Estimates, from a fitted model

For each compound: ML-estimated high-frequency dielectric constant; ML-estimated bulk modulus K [GPa]; ML-estimated volume per atom [Å³]; ML-estimated E_g [eV]
nickel monofluoride (NiF): 3.72 104 10.88 2.67
BrCl5: 3.73 6.7 28.7 2.82
Mg0.94Cu0.06O: 3.00 159 9.36 3.85
Ti4Zn3Cu3S14: 11.4 85 18.36 0.70
La0.87In0.13N: 8.2 111 17.90 1.56
CdIn2HgS5: 6.8 62 23.4 2.02
Na4Mn3Cl10: 2.74 24.1 23.4 5.05
cubic Mg0.26Nb1.74Pb1.83O6.39 (Fd-3m, no. 227): 5.6 97 14.02 3.44
Fe3Co2F15: 2.74 20.5 12.73 2.98
RuS1.764Se0.196: 13.4 183 15.00 1.28
Li4NaSi2F13: 1.76 39.7 10.77 11.30
AuBr5O14: 3.89 18.5 15.55 2.52
Ag8Ge2WS10: 6.4 45.3 21.6 1.75
Ca1.06Tb0.94BO4: 3.21 117 12.76 5.98
Rb2Li4S3: 3.54 29.3 21.0 4.13
CsGdO2: 3.80 76 19.42 4.41
Ba2Cu(ClO)2: 4.36 55 20.1 2.08
Al0.64In0.1248La0.0052Ga0.23N: 4.59 185 11.30 4.17
rhombohedral TlLaTe2 (R-3m, no. 166): 8.8 28.7 36.7 1.32
KAs3: 7.4 14.2 30.4 1.48
Sm2CuS4: 7.7 77 20.8 1.78
TlCrF6: 2.61 18.0 14.08 3.11
Fe0.43Cu0.57Cr2S4: 11.4 89 17.29 0.73
LaAlS3: 6.9 81 21.0 2.93